A fitted model's guesses for known or invented materials:

[ML-HSE06 on a learned potential's paths] Y2Te3 [Fddd], Y migration by the interstitial mechanism, charge: 3, path: the easiest: diffusion energy barrier = 2.0 eV
[ML-r2SCAN] Ti [P63/mmc], dilute P solute: enthalpy of solution from the pure element = -1.8 eV